Approximate values from a learned model for possibly hypothetical materials (not first-principles results).

| compound | space group | functional | result |
|---|---|---|---|
| La6Ru5In | P42/n | ML-r2SCAN | DOS(EF) 0.483 per eV per atom |
| NiPd4InBi | P4/mmm | ML-r2SCAN | largest principal plasma frequency 3.51 eV |
| FeRhGa5 | P4/mmm | ML-r2SCAN | imaginary part of the interband dielectric function at 0.75 eV 42.8 |
| KOsO3Br | P21/m | ML-r2SCAN shifted to the HSE06 gap | estimated absorption threshold measured from the band-gap energy 0.047 eV |